Machine-learning estimates for materials that may not exist:

With ML-r²SCAN+U shifted to the HSE06 gap, we obtain for tetragonal LaAlO4 [No. 141] a birefringence (λ = 589 nm) of 0.112. Calculations on K2O [P31m] with ML-r²SCAN + SOC yield a conduction-band spin splitting of 0.0 meV.